O7 Si4 [C2/m]; ML-r²SCAN+U; effective mass of electrons: 1.6 m₀
Hf1 S4 Tl4 [P-1]; ML-r²SCAN+rVV10; hole mass: 1.2 m₀
KLi3In4Te8 [P-4]; ML-r²SCAN+rVV10; incompressibility: 24 GPa
ZnNi2F6 [P42/mnm], (100) surface; ML-DFT (r2SCAN); surface energy per unit area: 0.8 J m⁻²